Rough figures, taken from calculations and perturbed at random

With approximate HSE06, we obtain for a lanthanum atom occupying a hafnium lattice site complexed with a scandium atom occupying a hafnium lattice site (LaHf–ScHf) in polar orthorhombic hafnium(IV) oxide (#29) (remark: the host may rearrange around La_Hf–Sc_Hf(0)) a transition level above valence band (0/-2) of 1.54 eV.